Surrogate-model predictions

| Compound | Case | Theory | Result |
|---|---|---|---|
| wurtzite GaN | complex of a Cd_Ga substitution and a cobalt atom at an interstitial site | surrogate HSE06 | binding energy at E_F = the conduction band's bottom 0.75 eV |
| α-quartz SiO2 | B on Si's site next to interstitial Fe | surrogate HSE06 | binding energy of the -1 complex 0.31 eV |